Estimates only: a machine-learned model predicted what each named method would give, and no value below is a calculation or measurement. Some random noise has been added.

System: Fe(110) on Pd-terminated PdCoO₂(0001) with Cl at a dose of 1.3e15 cm^-2 between them (remark: this method has passed no lab check, and failed one on pairs that react); functional: estimated r²SCAN+rVV10; relaxed separation work: about 2.4 J/m2.
For Na at an interstitial site at the interface between a-Al₀.₆Hf₀.₄O₁.₇ and SiGe(001) (remark: an idealized interface; a learned potential made the glass), the segregation energy (energy change on moving the dopant from inside the semiconductor to its most stable interface site) expected from estimated r2SCAN is -3.07 eV.
In the estimated HSE06 description of the Na_i defect attached to the dopant-decorated vacancy In2V in Si-I, the interstitial trapping energy (energy before capture minus energy after, neutral charge states throughout) is 1.50 eV.
Q: What is the estimated HSE06 complex binding energy for neutral defects (isolated defects minus complex) for a defect pair of platinum replacing germanium and silver at an interstitial site ($\mathrm{Pt_{Ge}}$–$\mathrm{Ag_{i}}$) in zinc-blende Si$_{0.5}$Ge$_{0.5}$ (an ordered alloy)? A: about 1.5 eV.
With estimated r2SCAN, the solute segregation energy (energy with the dopant at its preferred interface site less that with it in the semiconductor) for an interstitial Cl atom at the buried interface of ScPt₃-covered Si(001) (remark: an idealized interface) is -3.02 eV.
In this work, the interstitial trapping energy for one Cl atom in an interstitial position bound to a vacancy decorated with two P on adjacent substitutional sites in α-Ge (remark: all defects neutral) at the estimated HSE06 level is 3.3 eV.
In estimated HSE06, the complex binding energy (positive = bound) for neutral pair from neutral constituents associated with P on Al's site next to interstitial vanadium in wurtzite AlN (P63mc) is 1.4 eV.
What does estimated HSE06 give for the binding energy (positive if they attract) (between neutral defects) of fluorine replacing oxygen paired with phosphorus replacing copper in Cu₂O (Pn3̄m)? 1.92 eV.
What does estimated r²SCAN+rVV10 give for the relaxed separation work of Al(111) deposited over 13.9 atoms/nm² of C on TaSi₂(112̄1) (remark: this method has passed no lab check, and failed one on pairs that react)? 1.8 J/m2.
Estimated HSE06 predicts the binding energy Eb for neutral defects (isolated defects minus complex) for a Co–Co defect pair (Co_Si–Co_Ge) in zinc-blende Si0.5Ge0.5 (compositionally ordered alloy) to be about 0.3 eV.
In this work, the relaxed separation work for the Mo(110)/TaN-terminated Ta₂N(112̄1) boundary decorated with 7.8e14 atoms/cm² of N (remark: not checked against measurements) at the estimated r2SCAN level is 3.4 J/m2.
Entry for the Pt_Si-Al_i associate in Si: estimated HSE06 complex binding energy for neutral pair from neutral constituents (positive means attraction) = about 2.4 eV.
System: the Au–Cl complex (Au_{i}–Cl_{i}) in α-germanium; functional: estimated HSE06; Eb for neutral defects (positive means attraction): 1.0 eV.
Result for TiAl(101) on Ti-terminated Ti₂SnC(0001) with 1.4e15 Ti atoms per square centimetre between them (remark: this method has passed no lab check, and failed one on pairs that react), estimated r²SCAN+rVV10 level, relaxed adhesion energy (work per area to split the interface, minimized over which surface keeps the impurity): 4.5 J/m2.
The value we adopt for the estimated HSE06 association energy for neutral pair from neutral constituents (positive = bound) of Ag on Si's site next to Pd on Si's site in diamond cubic Si (Fd-3m) is 0.76 eV.
